{"formula": "CaPbF₄", "sg": "P4/mmm, tetragonal", "case": "(001) face", "xc": "ML-r²SCAN+rVV10", "γ_surf [J/m2]": 0.49}
{"formula": "interface of AlAsSb (Sb fraction 0.5) with In₀.₀₆₂₅Ga₀.₉₃₇₅As₀.₁₂₅Sb₀.₈₇₅ (substrate: GaSb(001))", "xc": "ML-HSE06 with spin–orbit coupling", "remark": "this method failed a lab check", "barrier height for electrons going from AlAs₀.₅Sb₀.₅ to In₀.₀₆₂₅Ga₀.₉₃₇₅As₀.₁₂₅Sb₀.₈₇₅ [eV]": -0.30}
{"formula": "TlAgInF₆", "sg": "C2, monoclinic", "xc": "ML-r²SCAN+rVV10", "predicted bandgap energy [eV]": 0.73}
{"formula": "non-crystalline 40In₂O₃·29Ga₂O₃·19B₂O₃·12Ta₂O₅", "xc": "ML-r²SCAN+rVV10", "remark": "a learned potential made the glass", "per-atom formation energy [eV atom⁻¹]": -2.17}
{"formula": "Sr6InSe5", "sg": "C2/m", "xc": "ML-r²SCAN+rVV10", "predicted bandgap energy [eV]": 0.00}
{"formula": "HfMnZn2", "sg": "P3m1", "case": "(01-12) surface", "xc": "ML-r²SCAN", "workfunction [eV]": 4.16}
{"formula": "TiPd₅Se", "sg": "P4/mmm, tetragonal", "xc": "ML-rev-vdW-DF2", "ΔH_f [eV atom⁻¹]": -0.47}
{"formula": "non-crystalline 75.6MgO·20.7SrO·3.6Ta₂O₅", "xc": "ML-r²SCAN", "remark": "a learned potential made the glass", "predicted gap with tail states [eV]": 3.52}
{"formula": "FrYS₄", "sg": "P4/nbm, tetragonal", "case": "at a temperature of 300 K", "xc": "ML-r²SCAN+rVV10", "isotope-pure lattice thermal conductivity (LTC) [W m-1 K-1]": 2.67}
{"formula": "P-3m1 SnSe2(0001) on P42/mnm Bi2MgO6(110), fit 2", "xc": "ML-r²SCAN+rVV10 with HSE06 band edges", "barrier height for holes going from SnSe₂ to Bi₂MgO₆ [eV]": 1.13}
{"formula": "Cd₂InAg₈Pt", "sg": "Fmm2, orthorhombic", "case": "(110) face", "xc": "ML-RPBE", "E_ads(N) from RPBE [eV]": 1.97}
{"formula": "Rh₂ZnNi", "sg": "Fm3̄m, cubic", "case": "(331) face", "xc": "ML-r²SCAN+rVV10", "workfunction [eV]": 4.75}
{"formula": "CaYAl8In8Ni4", "sg": "P-62m", "xc": "ML-r²SCAN", "ω_p [eV]": 3.92}
{"formula": "BaBeNH₃", "sg": "Pnma, orthorhombic", "case": "V_H, at the defect's most favorable μ limit", "xc": "ML-r²SCAN with HSE06 band edges", "remark": "further charges may be stable", "formation energy with the Fermi level at midgap [eV]": 0.23}
{"formula": "V₂FeF₁₁", "sg": "P2₁/c, monoclinic", "xc": "ML-r²SCAN+U+rVV10", "remark": "without LO-TO splitting", "highest-frequency Γ mode without LO–TO splitting [1/cm]": 761}
{"formula": "Zn₂Si₂As₃P", "sg": "Pmmn, orthorhombic", "xc": "ML-r²SCAN", "average lattice thermal conductivity κ_L at 300 K without isotope scattering (Boltzmann transport equation, r2SCAN) [W m-1 K-1]": 20.6}
{"formula": "interface of LaGaO₃ with PbHfO₃ (substrate: Ba₀.₅Pb₀.₅Hf₀.₂₅Sn₀.₇₅O₃(001))", "xc": "an ML model of a dielectric-dependent hybrid with spin–orbit coupling", "remark": "this method failed a lab check", "barrier height for electrons going from LaGaO₃ to PbHfO₃ [eV]": -0.89}
{"formula": "non-crystalline Si₂₃Te₄₁Se₃₆", "xc": "an ML model of a learned potential", "dens. [g/cm^3]": 4.06}
{"formula": "Sc3Pt4Zr7", "sg": "C2/m", "xc": "ML-r²SCAN", "ω_p [eV]": 2.12}
{"formula": "AlSiNi₂Mo", "sg": "C2/m, monoclinic", "xc": "ML-r²SCAN", "predicted bandgap energy [eV]": 0.00}
{"formula": "CsRb₂LaF₆", "sg": "C2/m, monoclinic", "xc": "ML-r²SCAN", "predicted bandgap energy [eV]": 6.53}
{"formula": "AgCr2Te4", "sg": "Fd-3m", "case": "(100) surface", "xc": "ML-r²SCAN+rVV10", "workfunction [eV]": 5.17}
{"formula": "Sc₂Co₂Ge", "sg": "Immm, orthorhombic", "case": "(011) face", "xc": "ML-r²SCAN", "workfunction [eV]": 3.71}
{"formula": "Pr₂U₂Re₇Si₆", "sg": "Fmm2, orthorhombic", "xc": "ML-r²SCAN", "ω_p [eV]": 1.53}
{"formula": "Hf₂Cu contact to GaAs(110)", "xc": "ML-r²SCAN", "γ_int [J/m2]": -0.05}
{"formula": "Ba₂SrPd₃O₆", "sg": "Fmmm, orthorhombic", "case": "V_Ba (q = 0), in the barium-rich limit", "xc": "ML-r²SCAN", "defect formation energy [eV]": 6.88}
{"formula": "non-crystalline 75.8SiO₂·19.3Ta₂O₅·5Sc₂O₃", "xc": "an ML model of a learned potential", "dens. [g/cm^3]": 3.81}
{"formula": "Ag3TaSe4", "sg": "P-43m", "case": "interstitial Ag", "xc": "ML-DD-RSH-CAM", "remark": "further charges may be stable", "(0/-1) level relative to the valence band maximum [eV]": 2.84}
{"formula": "Zn₅YAu₆", "sg": "Immm, orthorhombic", "xc": "ML-r²SCAN", "ω_p [eV]": 6.33}
{"formula": "Si₂Ag₂GeO₇", "sg": "Cmc2₁, orthorhombic", "case": "at a temperature of 300 K", "xc": "ML-r²SCAN", "isotope-pure lattice thermal conductivity (LTC) [W m-1 K-1]": 1.27}
{"formula": "CaAgHgBiSe₄", "sg": "R3m, rhombohedral", "case": "V_Bi, at the defect's most favorable μ limit", "xc": "ML-r²SCAN with HSE06 band edges", "remark": "further charges may be stable", "formation energy with the Fermi level at midgap [eV]": 0.86}
{"formula": "Cu₃MoO₆", "sg": "R3c, rhombohedral", "xc": "ML-r²SCAN", "predicted bandgap energy [eV]": 0.80}